Machine-learning estimates, not calculations

We ran ML-r2SCAN on vacancy-mediated I diffusion in BN (F-43m) (zinc-blende, on N's site, paired with a vacancy of N, charge +3) and found that its energy barrier for diffusion (excluding formation) is 7.22 eV.

When As on Zr's site next to Sn on Zr's site in monoclinic ZrO2 (P21/c) is calculated with estimated HSE06 (remark: shallow levels aren't counted), the transition level below conduction band (-3/-5) is 0.31 eV.

When a single Si atom replacing N as a nearest neighbour of Sc substituting for Ga in wurtzite GaN is calculated with ML-predicted HSE06, the binding energy when E_F lies at mid-gap is -0.15 eV.

When the +1 state of Ge interstitial in GaAs (F-43m) (zinc-blende) is calculated with ML-predicted HSE06, the migration barrier is 0.9 eV.

We ran surrogate HSE06 on La on Hf's site next to interstitial N in monoclinic HfO2 and found that its complex binding energy, La_Hf(-1) + N_i(0) → La_Hf–N_i(-1) is 0.46 eV.

We ran surrogate r2SCAN on Sc-site Nb with an adjacent Sc vacancy in the -2 charge state in Sc2O3 (Ia-3) (bixbyite) and found that its hopping barrier for long-range diffusion is 3.23 eV.

We ran ML-estimated HSE06 on a nearest-neighbor pair of C substituting for Mo and substitutional Br on the S sublattice in 2H-MoS2 (P63/mmc) and found that its binding energy (positive if they attract) (Br_S(+1) + C_Mo(-1) → Br_S–C_Mo(0)) is 0.86 eV.

We ran ML-HSE06 on a V_Si vacancy beside an Al_Si substitution in diamond cubic Si (Fd-3m) and found that its binding energy at E_F = the valence band's top is 1.73 eV.

We ran ML-predicted HSE06 on the Hf_Zn-H_i complex in InGaZnO4 (P2/m) (an ordered alloy) and found that its binding energy in the neutral charge state is -0.37 eV.

We ran ML-HSE06 on hafnium on the carbon site beside gallium in place of one carbon atom in 4H-SiC (P63mc) and found that its binding energy with pair and constituents neutral is 1.1 eV.

We ran ML-estimated HSE06 on Zn on the Si site next to a Cu atom at an interstitial site in Si2N2O (Cmc21) and found that its binding energy at E_F = the conduction band's bottom is -0.45 eV.

When C(La) diffusing via V(La) in the -2 charge state in La2O3 (hexagonal) is calculated with ML-predicted r2SCAN, the long-range migration barrier is 2.3 eV.